Estimated by a model fitted to DFT

When I migration by the vacancy mechanism in ZnTe [F-43m] (zinc-blende, on Te's site, paired with a vacancy of Te, charge +3) is calculated with estimated HSE06, the migration barrier is 1.5 eV.
When Ag on Hf's site next to Sc on Zr's site in HfZrO4 [Pc] (an ordered alloy) is calculated with ML-estimated HSE06, the binding energy (positive if they attract) (Ag_Hf(-1) + Sc_Zr(-1) → Ag_Hf–Sc_Zr(-2)) is 0.21 eV.
When migration of the La interstitial in tetragonal zirconia (q=+3) is calculated with surrogate r2SCAN, the migration barrier is 2.39 eV.
We ran ML-HSE06 on As on Ga's site next to interstitial Li in beta-Ga2O3 [C2/m] and found that its binding energy (positive if they attract) (between neutral defects) is 0.19 eV.
When the Mn interstitial adjacent to the Co interstitial in hexagonal germanium dioxide is calculated with surrogate HSE06 (remark: shallow levels aren't counted), the transition level above valence band (+1/0) is 4.22 eV.
When a P-on-Hf substitution adjacent to a Ca-on-Hf substitution in monoclinic hafnium oxide is calculated with ML-predicted HSE06 (remark: shallow levels aren't counted), the transition level below conduction band (+1/-1) is 4.46 eV.
When the Fe interstitial adjacent to an Al-on-B substitution in h-boron nitride is calculated with surrogate HSE06 (remark: shallow levels aren't counted), the transition level above valence band (-1/-2) is 5.54 eV.
When Ti on Al's site next to interstitial C in α-Al2O3 [R-3c] is calculated with ML-estimated HSE06 (remark: shallow levels aren't counted), the transition level above valence band (+3/+2) is 1.95 eV.
When N on O's site next to interstitial Mn in cubic Y2O3 [Ia-3] is calculated with ML-estimated HSE06, the binding energy (positive if they attract) (N_O(0) + Mn_i(+3) → N_O–Mn_i(+3)) is 1.14 eV.
We ran ML-predicted HSE06 on Ti on Ga's site next to interstitial H in zinc-blende GaAs [F-43m] and found that its binding energy (positive if they attract) (Ti_Ga(0) + H_i(+1) → Ti_Ga–H_i(+1)) is 0.27 eV.
We ran ML-HSE06 on the Fe interstitial adjacent to a W-on-Si substitution in sinoite (disilicon dinitride oxide) (remark: shallow levels aren't counted) and found that its transition level above valence band (+3/+2) is 1.14 eV.
We ran ML-predicted HSE06 on Al on In's site next to Cl on O's site in bixbyite In2O3 [Ia-3] and found that its binding energy (positive if they attract) (Fermi level at the conduction band's bottom) is 0.38 eV.
When Be on Al's site next to Ga on N's site in wurtzite AlN [P63mc] is calculated with ML-HSE06, the binding energy (positive if they attract) (Be_Al(0) + Ga_N(+4) → Be_Al–Ga_N(+4)) is 3.2 eV.
When Na on Ga's site next to a vacancy of Ga in wurtzite GaN [P63mc] is calculated with estimated HSE06, the binding energy (positive if they attract) (between neutral defects) is 2.47 eV.
We ran surrogate HSE06 on the H interstitial adjacent to a Se-on-N substitution in β-silicon nitride and found that its binding energy (positive if they attract) (between neutral defects) is 3.51 eV.
We ran ML-estimated HSE06 on a Ga-on-Zr substitution adjacent to a C-on-Zr substitution in zirconium silicate (ZrSiO₄) [I4₁/amd] (remark: shallow levels aren't counted) and found that its transition level above valence band (0/-1) is 1.16 eV.